Rough figures, taken from calculations and perturbed at random.

We report the approximate HSE06 impurity energy at the interface relative to the Si interior for the Ge/Si(001) heterojunction with Sb on an interfacial Ge or Si site (1.69×10¹⁴ atoms/cm²) as about 0.02 eV.
For reference, the approximate HSE06 + spin-orbit coupling band offset CBM(In₀.₁₂₅Ga₀.₈₇₅P₀.₇₅Sb₀.₂₅) − CBM(In₀.₁₈₇₅Al₀.₃₁₂₅Ga₀.₅As) for In0.1875Al0.3125Ga0.5As/In0.125Ga0.875P0.75Sb0.25 on GaAs(001) is 0.2 eV.
For the unrelaxed W_ad for crystalline Nb on amorphous HfO2 (remark: a learned potential made the glass), the approximate r2SCAN value is about 2.59 J/m2.
The approximate HSE06 + spin-orbit coupling E_seg (bulk → site) for As for Ge in plane 1 (site 2, with 2 Ge and 2 Si as neighbours) at a contact of amorphous Ti0.50(Si,Ge)0.50 on Si0.5Ge0.5, sample 7 is -0.92 eV.
[approximate r²SCAN (VASP, relaxed)] The Φ_Bn shift for S replacing Ge in atomic plane 1 at an amorphous Ti₀.₅₀(Si,Ge)0.50 contact to Si₀.₅Ge₀.₅ (sample 21, site 3, nearest neighbours: 1 Ti and 3 Si) is 0.0 eV.
Here the energy of segregation to the interface from within In₀.₅Al₀.₅As for Mn substituting for Al, Ga or In at the In₀.₅Al₀.₅As/In₀.₅Ga₀.₅As(001) interface (1.44×10¹⁴ atoms/cm²) is given by approximate HSE06 as 0.0 eV.
Note that the approximate r2SCAN E(d = 3.74 Å) − E(nearest pair) for q = 0 (lowest found) for F on O's site next to Sc on Hf's site in HfZrO4 (Pc, an ordered alloy) is 0.52 eV.
System: In on Hf's site next to interstitial Cu in monoclinic HfO2 (P21/c) (remark: the host may rearrange around In_Hf–Cu_i(-2)); functional: approximate HSE06; metastable E_CBM - E(-1/-2): 0.62 eV.
